Surrogate-model predictions

We ran ML-estimated HSE06 on the In–Si complex (In(Zr)–Si(Zr)) in baddeleyite (zirconia) and found that its Eb ((In(Zr)–Si(Zr))′ formed from In(Zr)′ + Si(Zr)^{×}, positive = bound) is 0.37 eV.
When Be on Zr's site next to Ta on Hf's site in HfZrO4 in Pc (an ordered alloy) is calculated with surrogate HSE06, the Eb (neutral defects, positive = bound) is 3.92 eV.
When S on N's site next to interstitial O in wurtzite AlN in P63mc is calculated with ML-HSE06, the Eb ((S(N)–O(i))^{•} formed from S(N)^{•} + O(i)^{×}, positive = bound) is 0.18 eV.
When the Sn–Cu complex (Sn(W)–Cu(i)) in 2H-tungsten diselenide is calculated with ML-predicted HSE06 (remark: shallow levels aren't counted), the (0/-1) acceptor level above the valence band is 0.25 eV.
We ran ML-HSE06 on the Mn–W complex (Mn(Mo)–W(Mo)) in molybdenite (molybdenum disulfide) in P63/mmc and found that its Eb (n-type limit, EF = Ec, positive = bound) is -0.14 eV.
We ran ML-predicted HSE06 on the Cd–Zn complex (Cd(Ga)–Zn(Ga)) in monoclinic gallium oxide and found that its Eb (neutral defects, positive = bound) is 0.47 eV.
When the Nb–Y complex (Nb(Ga)–Y(Ga)) in zinc-blende gallium arsenide in F-43m is calculated with surrogate HSE06, the Eb ((Nb(Ga)–Y(Ga))^{•} formed from Nb(Ga)^{•} + Y(Ga)^{×}, positive = bound) is 0.1 eV.
We ran surrogate HSE06 on the Ti–C complex (Ti(Mg)–C(i)) in magnesium oxide (MgO) in Fm-3m and found that its Eb ((Ti(Mg)–C(i))^{••} formed from Ti(Mg)^{•} + C(i)^{•}, positive = bound) is 0.65 eV.